Estimated by a model fitted to DFT

Within ML-estimated HSE06, the I–Ta complex (I_O–Ta_Hf) in polar orthorhombic hafnia (Pca2_1, no. 29) (remark: shallow levels aren't counted) is found to have a (0/-1) level relative to the valence band maximum of 4.9 eV.